{"formula": "rhombohedral Lu7Mo7O30 (lutetium molybdenum oxide)", "sg": "R-3, rhombohedral", "xc": "ML-r2SCAN+U", "gap to the next-higher conduction band in the same spin channel [eV]": 0.0}